Rough figures, taken from calculations and perturbed at random

Calculations on a lanthanum atom occupying a hafnium site paired with lanthanum on the hafnium site in monoclinic HfO2 in P21/c with approximate HSE06 (remark: the host may rearrange around La_Hf–La_Hf(+1); a lower state of La_Hf–La_Hf(+1) may be missing; the host may rearrange around La_Hf(+1)) yield an energy lowering upon pairing, La_Hf(0) + La_Hf(+1) → La_Hf–La_Hf(+1) of 1.14 eV.
With approximate HSE06, we obtain for a nearest-neighbor pair of sulfur at a nitrogen site and cadmium in place of one gallium atom in wurtzite GaN a binding energy (positive if they attract) (Cd_Ga(0) + S_N(+1) → Cd_Ga–S_N(+1)) of -0.01 eV.